Machine-learning estimates, not calculations

According to ML-HSE06, a complex of Mn in place of one Al atom and a missing Al atom in wurtzite AlN has a binding energy (attraction positive) for Mn_Al(+1) + v_Al(0) → Mn_Al–v_Al(+1) of 0.84 eV.
According to estimated HSE06, a nearest-neighbor pair of P at an O site and B replacing a Si atom in Si2N2O in Cmc21 has a defect-pair binding energy for B_Si(0) + P_O(0) → B_Si–P_O(0) of 2.23 eV.
According to ML-predicted HSE06, a complex of La at a site normally held by Hf and the V_Hf defect at nearest-neighbour separation in monoclinic HfO2 in P21/c (remark: shallow levels aren't counted) has a -1/-3 thermodynamic level (from VBM) of 2.14 eV.
At the estimated HSE06 level, the F interstitial immediately neighbouring an extra N atom between lattice sites in 4H-SiC shows a binding energy of the -2 complex of 0.45 eV.
At the ML-HSE06 level, Ca on the Be site paired with interstitial H in wurtzite BeO (remark: shallow levels aren't counted) shows a transition level below conduction band (-1/-3) of 0.07 eV.
At the surrogate r2SCAN level, He(i) carrying total charge 0 in zinc-blende AlAs shows a migration barrier of 0.93 eV.
According to estimated HSE06, a nearest-neighbor pair of Y on the Mo site and Sc substituting for Mo in bulk 2H-MoS2 (remark: shallow levels aren't counted) has a thermodynamic -1/-2 level above the valence band of 0.43 eV.
At the ML-predicted HSE06 level, Cu on W's site next to N on Se's site in bulk 2H-WSe2 shows a pair binding energy for a Fermi level at the conduction band's bottom of -0.92 eV.
At the ML-predicted HSE06 level, one In atom in place of a host Hf atom as a nearest neighbour of the Sr-on-Zr substitution in Hf0.5Zr0.5O2 in hafnia's polar orthorhombic form, with Hf and Zr in alternate (001) planes shows a binding energy of the neutral pair of 0.62 eV.
According to estimated HSE06, diffusing Ge interstitials in charge state -2 in monoclinic ZrO2 has a diffusion barrier of 1.88 eV.
According to ML-HSE06, a nearest-neighbor pair of lanthanum replacing an indium atom and gallium at a phosphorus site in zinc-blende InP in F-43m has a binding energy for E_F pinned at the conduction band's bottom of -0.09 eV.
According to ML-estimated HSE06, a complex of Ag substituting for Si and a N atom occupying a Si site in c-Si (remark: shallow levels aren't counted) has a +1/0 level, VBM-referenced of 0.19 eV.
According to surrogate HSE06, Al on Si's site next to Li on Si's site in beta-Si3N4 has an energy gain upon Al_Si(-1) + Li_Si(-2) → Al_Si–Li_Si(-3) of -0.86 eV.
At the estimated HSE06 level, Na on Ga's site next to Zn on Ga's site in wurtzite GaN in P63mc (remark: shallow levels aren't counted) shows a +1/0 thermodynamic level (from VBM) of 0.33 eV.
At the ML-r2SCAN level, the interstitial In atom in the +3 charge state in rhombohedral LaAlO3 shows a kinetic barrier to long-range diffusion of 1.29 eV.
According to surrogate r2SCAN, N migration by the interstitial mechanism in SiO2 in P3221 (α-quartz, charge +1) has an energy barrier for diffusion (excluding formation) of 1.38 eV.
According to ML-HSE06, a vanadium interstitial defect neighboring aluminum-site niobium in alpha-aluminium oxide (remark: shallow levels aren't counted) has an acceptor level (0/-) below Ec of 1.42 eV.
According to estimated r2SCAN, the +4 state of Pd_int in bixbyite Y2O3 has an energy barrier for diffusion (excluding formation) of 1.9 eV.
According to ML-estimated HSE06, the Fe-on-In substitution directly beside the La-on-In substitution in InGaZnO4 in P2/m (an ordered alloy) has a binding energy (positive if they attract) (Fermi level at the valence band's top) of 0.12 eV.
According to ML-estimated HSE06, Ge on Ga's site next to P on O's site in beta-Ga2O3 in C2/m has an energy released by the reaction Ge_Ga(+1) + P_O(+3) → Ge_Ga–P_O(+4) of -1.11 eV.
At the estimated HSE06 level, the La-on-Ga substitution paired with Sb substituting for Ga at nearest-neighbour distance in zinc-blende GaAs shows a binding energy associated with La_Ga(0) + Sb_Ga(+2) → La_Ga–Sb_Ga(+2) of 0.01 eV.
At the ML-estimated HSE06 level, the Ge_In-P_In pair in bixbyite In2O3 (remark: shallow levels aren't counted) shows a (+3/+1) level measured from the valence band maximum of 2.32 eV.
According to ML-estimated HSE06, palladium at a silicon site paired with a hydrogen interstitial in zinc-blende SiGe (an ordered alloy) has a binding energy of the pair in charge state -2 of 0.37 eV.
At the estimated HSE06 level, the Be_Ge-Zn_Ge pair in germanium shows an energy lowering upon pairing, Be_Ge(-2) + Zn_Ge(-2) + 3 h⁺ → Be_Ge–Zn_Ge(-1) of -0.29 eV.
According to ML-predicted r2SCAN, the interstitial Ge atom in the +4 charge state in SnO in P4/nmm (tetragonal) has a migration energy of 1.17 eV.
According to estimated HSE06, the In_C-V_C complex in diamond has a binding energy (Fermi level at the valence band's top) of 8.82 eV.
At the ML-predicted HSE06 level, an O interstitial beside an O atom at an interstitial site in zinc-blende ZnS in F-43m (remark: shallow levels aren't counted) shows an energy of the -2/-4 transition above the valence band top of 2.9 eV.